AuAl₂(111)–ML MoSe₂ interface by ML-r²SCAN+rVV10 with HSE06 band edges (remark: this method failed a lab check) → electron barrier 0.64 eV
amorphous Ge14Se86 by ML-hybrid DFT (HSE06) (remark: a learned potential made the glass) → predicted gap without tail states 2.33 eV
SrPb3Br8 (R-3m), (01-12) surface by ML-r²SCAN+rVV10 → ionization energy 6.86 eV
Sr₃AlN₃ (#82) by ML-r²SCAN and r²SCAN+rVV10 → electronic permittivity 5.60
Na₃NpTe₄ (#91) by ML-DFT (r2SCAN) → hole mass 2.63 m_e
FrSrSb (#129), Sb on the Sr site (SbSr) by ML-hybrid DFT (HSE06) (remark: further charges may be stable) → transition level above valence band (+1/0) 0.86 eV
amorphous Ge24Si17As7Se52 by ML-r²SCAN+D3 (remark: a learned potential made the glass) → predicted gap without tail states 1.71 eV
TlZnAsO₄ (#4) by ML-r²SCAN+rVV10 → bulk modulus 43.1 GPa
InIrSnF₆ (#8) by ML-r²SCAN and r²SCAN+rVV10 → static permittivity 15.2
orthorhombic GeSe(001)/cubic ScPtSb(110) heterojunction, lattice match 2 by ML-r²SCAN+rVV10 with HSE06 band edges → valence offset (film less substrate) -0.79 eV
NbMnRuAl (#216) by ML-DFT (r2SCAN) → predicted band gap 0.00 eV
CaGa₂O₄ (#33), N substituting for O (NO) by ML-r²SCAN with HSE06 band edges (remark: further charges may be stable) → transition level above valence band (0/-1) 2.75 eV